Estimates, from a fitted model

# ML-estimated lattice parameter a [angstroms]
BaLi₂HfS₄ (I-42m, tetragonal) | 6.4
Ba(AuSe)₂ (I4₁/amd, tetragonal) | 6.8
LaAs₂Ir₂ (P4/nmm, tetragonal) | 4.35
F-43m AlMnNiRh | 6.03
Pm-3m In0.5933Mg0.1047Pd0.892Au0.41 | 5.55
Im-3 NdNi4As12 | 8.6
Ce₅Sb₃Cl (P6₃/mcm, hexagonal) | 9.7
Ce₃SiO₈ (Fm-3m, cubic) | 6.22
N₄ZrGe₂ (R-3m, rhombohedral) | 6.5
In₀.₉₄Al₀.₀₆Sb (F-43m, cubic) | 6.7
In₄.₈K₀.₂Cl₉ (R-3c, rhombohedral) | 10.7
Fm-3m Dy21Mn8N7C12 | 9.0
CrMn₂Bi₂ (P-3m1, trigonal) | 4.70
RbMn(SrO₃)Cl (P-6c2, hexagonal) | 5.37
P6/mmm Mn5Si12O12 | 6.28
I-4m2 Cr0.28Co2.72Al | 4.56
NiPt₃ (Pm-3m, cubic) | 3.68
Pm-3m CaCe | 4.11
Be(InTe₂)₂ (I-4, tetragonal) | 6.13
Fd-3m Co2Sc10O17 | 8.6
MgGa₁.₈₈Y₀.₁₂O₄ (Fd-3m, cubic) | 8.6
SmZnSn (P6₃/mmc, hexagonal) | 4.48
N₂O₆Zn (Pa-3, cubic) | 7.9
Ba(GaSn)₂ (P-3m1, trigonal) | 4.70